Machine-learning estimates, not calculations

Compound, Functional, Work of separation [J/m²]
Pm-3m HoRh(110) on P-6m2 TaN(10-10), ML-r2SCAN+rVV10, 2.8
P63/mmc Sr(0001) on Fd-3m NdPt2(100), ML-r2SCAN+rVV10, 2.2